Predictions of a model fitted to DFT for known or invented materials (not calculations).

- AuTaO4 (P2/c): ML-r2SCAN CBM effective mass 1.25 m₀
- KZnVO4 (Cmcm): ML-r2SCAN CBM effective mass 4.8 m₀
- B5H12BrNO (P2_1/m, monoclinic): ML-r2SCAN+rVV10 CBM effective mass 2.06 m₀
- NaGaSeS (I2_12_12_1, orthorhombic): ML-r2SCAN+rVV10 CBM effective mass 0.268 m₀
- Cs2GaInTe4 (C2): ML-r2SCAN+rVV10 CBM effective mass 0.58 m₀
- K5PdAuO2 (P212121): ML-r2SCAN+rVV10 CBM effective mass 1.99 m₀
- Ba4N2Te (Cmcm, orthorhombic): ML-r2SCAN+rVV10 CBM effective mass 0.56 m₀
- Ba2HgSe2 (P4/nmm, tetragonal): ML-r2SCAN+rVV10 CBM effective mass 0.38 m₀